Estimates for ideal, clean interfaces

orthorhombic RbO(001)/cubic GaN(110) by ML-r2SCAN+rVV10 => work of separation 0.4 J/m²
NiGe(111)–Pd(001) interface by ML-r2SCAN+rVV10 (remark: this method has passed no lab check, and failed one on pairs that react) => work of separation 3.8 J/m²
KBr(110)–CoAl(110) interface by ML-r2SCAN+rVV10 (remark: this method failed a lab check: a work of adhesion's change between two substrates) => work of separation 0.4 J/m²
Fm-3m SnF3(111) on Fm-3m Ar(111) by ML-r2SCAN+rVV10 => work of separation 0.1 J/m²
monoclinic CuAl(001)/tetragonal Mo₂B(001) by ML-r2SCAN+rVV10 => work of separation 4.3 J/m²
Fd-3m LuIr2(111) on P-4m2 CdZnTe2(001) [zincblende (100)] by ML-r2SCAN+rVV10 (remark: this method failed a lab check: work of separation) => work of separation 1.9 J/m²
B2 PrHg(100)/cubic TiRu(111) by ML-r2SCAN+rVV10 => work of separation 3.8 J/m²
monoclinic As₂Se₃(010)/rhombohedral NaInSe₂(10-14) by ML-r2SCAN+rVV10 => work of separation 0.3 J/m²